| Crystal | Symmetry | Theory | Result |
|---|---|---|---|
| BaTiGeO5 | Cc | ML-r2SCAN meta-GGA | hole mass 3 m₀ |
| GaAs(100) (F-43m) on top of LaYO3(001) (Pnma) | - | ML-r2SCAN+rVV10 with HSE06 band edges | valence band step from LaYO3 to GaAs 3.0 eV |